Properties predicted by machine learning for real and hypothetical materials

[ML-r2SCAN+rVV10 with HSE06 band edges] monolayer PdSe2 on a CuZn(110) electrode (remark: this method failed a lab check): electron barrier = 0.9 eV
[ML-r2SCAN+rVV10 with HSE06 band edges] monolayer MoSSe (Se side down) on an In(101) electrode (remark: this method failed a lab check): electron barrier = 0.5 eV
[ML-r2SCAN+rVV10 with HSE06 band edges] monolayer SnS on a PdTe2 electrode (remark: this method failed a lab check): electron barrier = 1.3 eV
[ML-r2SCAN+rVV10 with HSE06 band edges] monolayer SnO on an IrO2(110) electrode (remark: this method failed a lab check): electron barrier = 2.2 eV
[ML-r2SCAN+rVV10 with HSE06 band edges] monolayer Sb2Te3 on Ag(111) (remark: this method failed a lab check): electron barrier = -0.3 eV
[ML-r2SCAN+rVV10 with HSE06 band edges] monolayer ZrSe2 on a PtTe electrode (remark: this method failed a lab check): electron barrier = 0.2 eV
[ML-r2SCAN+rVV10 with HSE06 band edges] monolayer WS2 on an As(01-12) electrode (remark: this method failed a lab check): electron barrier = 0.7 eV
[ML-r2SCAN+rVV10 with HSE06 band edges] monolayer h-BN on a Sb(01-12) electrode (remark: this method failed a lab check): electron barrier = 3.0 eV
[ML-r2SCAN+rVV10 with HSE06 band edges] monolayer SnO on TiSe2 (remark: this method failed a lab check): electron barrier = 3.0 eV
[ML-r2SCAN+rVV10 with HSE06 band edges] monolayer WSe2 on a NiAl(110) electrode (remark: this method failed a lab check): electron barrier = 0.7 eV
[ML-r2SCAN+rVV10 with HSE06 band edges] monolayer MoSSe (S side down) on a Sb(01-12) electrode (remark: this method failed a lab check): electron barrier = 0.2 eV
[ML-r2SCAN+rVV10 with HSE06 band edges] monolayer MoTe2 on Au(110) (remark: this method failed a lab check): electron barrier = 0.5 eV
[ML-r2SCAN+rVV10 with HSE06 band edges] monolayer WSi2N4 on a Ru(10-11) electrode (remark: this method failed a lab check): electron barrier = 0.6 eV
[ML-r2SCAN+rVV10 with HSE06 band edges] monolayer GeSe on a Mo(111) electrode (remark: this method failed a lab check): electron barrier = 1.0 eV
[ML-r2SCAN+rVV10 with HSE06 band edges] monolayer GeS on 1T-TaSe2 (remark: this method failed a lab check): electron barrier = 1.8 eV
[ML-r2SCAN+rVV10 with HSE06 band edges] monolayer MoS2 on Pt3Sn(111) (remark: this method failed a lab check): electron barrier = 0.7 eV
[ML-r2SCAN+rVV10 with HSE06 band edges] monolayer GaS on a Td-WTe2 electrode (remark: this method failed a lab check): electron barrier = 1.1 eV
[ML-r2SCAN+rVV10 with HSE06 band edges] monolayer InSe on a Sb(01-12) electrode (remark: this method failed a lab check): electron barrier = 0.3 eV
[ML-r2SCAN+rVV10 with HSE06 band edges] monolayer TiS3 on a Pb(100) electrode (remark: this method failed a lab check): electron barrier = 0.2 eV
[ML-r2SCAN+rVV10 with HSE06 band edges] monolayer BiOCl on a Fe(110) electrode (remark: this method failed a lab check): electron barrier = -0.4 eV
[ML-r2SCAN+rVV10 with HSE06 band edges] monolayer WSe2 on Fe(110) (remark: this method failed a lab check): electron barrier = 0.8 eV
[ML-r2SCAN+rVV10 with HSE06 band edges] monolayer ZrSe2 on an Os(0001) electrode (remark: this method failed a lab check): electron barrier = 0.4 eV
[ML-r2SCAN+rVV10 with HSE06 band edges] monolayer BiOI on a Pt(111) electrode (remark: this method failed a lab check): electron barrier = -0.1 eV
[ML-r2SCAN+rVV10 with HSE06 band edges] monolayer α-In2Se3 (octahedral In down) on a TaS2 electrode (remark: this method failed a lab check): electron barrier = 0.6 eV
[ML-r2SCAN+rVV10 with HSE06 band edges] monolayer GeSe on AuIn2(111) (remark: this method failed a lab check): electron barrier = 0.8 eV
[ML-r2SCAN+rVV10 with HSE06 band edges] monolayer Bi2Te3 on a Rh(100) electrode (remark: this method failed a lab check): electron barrier = -0.5 eV
[ML-r2SCAN+rVV10 with HSE06 band edges] monolayer Sb2Te3 on Ni(100) (remark: this method failed a lab check): electron barrier = -0.2 eV
[ML-r2SCAN+rVV10 with HSE06 band edges] monolayer BiOI on NbC(100) (remark: this method failed a lab check): electron barrier = -0.6 eV
[ML-r2SCAN+rVV10 with HSE06 band edges] monolayer Sb2Te3 on WSi2(110) (remark: this method failed a lab check): electron barrier = -0.2 eV
[ML-r2SCAN+rVV10 with HSE06 band edges] monolayer BiOI on a ZrSiSe electrode (remark: this method failed a lab check): electron barrier = 0.1 eV
[ML-r2SCAN+rVV10 with HSE06 band edges] monolayer MoSSe (S side down) on a Sn(100) electrode (remark: this method failed a lab check): electron barrier = 0.3 eV